# ML estimates (not first-principles results)

Compound & Symmetry & Functional & Universal anisotropy index (5G_V/G$_{R}$ + K$_{V}$/K$_{R}$ − 6) \\
\hline
RhPd2Te4 & C2/m & ML-r²SCAN & 0.3 \\
monoclinic Fe(TeS$_{3}$)F & P2$_{1}$/c & ML-r2SCAN+U & 1.5 \\